Estimated by a model fitted to DFT

When C on In's site next to Nb on In's site in bixbyite In2O3 (Ia-3) is calculated with ML-predicted hybrid DFT (HSE06), the binding energy (positive if they attract) (Fermi level at the conduction band's bottom) is 0.5 eV.